# Neural-network predictions for known or invented materials (not simulated directly)

ML-r2SCAN+rVV10 gives Zn (0001) on top of Ti2N (111) (remark: this method failed a lab check) an interfacial work of separation of 2.1 J/m2. ML-r2SCAN+rVV10 gives Pb (001) on top of corundum-structured In2O3 (01−12) (remark: this method failed a lab check) an interfacial work of separation of 1.0 J/m2. ML-DFT-HSE06 predicts that HfCd2PbO6 (space group No. 14) has an estimated electronic band gap of 2.7 eV. ML-r2SCAN+rVV10 predicts that double-layer NiS2 (remark: this method failed a lab check) has a work of adhesion of 0.45 J/m2.